The following values are all machine-learning estimates of the named functional's results, rather than calculations or measurements. Some random noise has been added.

[surrogate r2SCAN] The segregation energy (dopant energy at the best interface site minus that inside the semiconductor) for an interstitial F atom sitting between the amorphous Zr0.8Sc0.2O1.9 film and the Ge(001) surface (remark: an idealized interface; a learned potential made the glass) is about -1.4 eV.
For the interface segregation energy (lowest-energy interface site minus semiconductor bulk site) of a substitutional Al atom in the interfacial region of Zr2Si/Si(111) (remark: an idealized interface), surrogate r2SCAN yields -1.2 eV.
The surrogate r2SCAN prediction for the segregation energy (minimum dopant energy over interface sites minus its energy within the semiconductor) of a single Na interstitial at the interface between YGe and SiGe(001) (remark: an idealized interface) is -1.0 eV.
If surrogate r2SCAN is used for the Na_i defect where amorphous Al0.6Ti0.4O1.7 meets Si(001) (remark: an idealized interface; a learned potential made the glass), the resulting interfacial dopant segregation energy is -3.9 eV.
The entry for the Cl interstitial at the interface between amorphous Si0.6Ca0.4O1.16N0.29 and SiGe(001) (remark: an idealized interface; a learned potential made the glass) records the surrogate r2SCAN interfacial dopant segregation energy as -1.7 eV.
If surrogate r2SCAN is used for BaGe on Si(001) with P on a host lattice site at the interface (remark: an idealized interface), the resulting energy of segregation (dopant at the optimal interface site minus dopant in the semiconductor) is about -1.0 eV.
For the interface segregation energy of V5Si3 on Ge(001) with C on the Ge sublattice at the interface (remark: an idealized interface), surrogate r2SCAN yields -1.75 eV.
For the minimum segregation energy (interface minus semiconductor interior, at the most favourable site) of one S atom in place of a host Si atom in the interfacial region of amorphous ScTaO4/SiGe(001) (remark: an idealized interface; a learned potential made the glass), surrogate r2SCAN yields -2.07 eV.
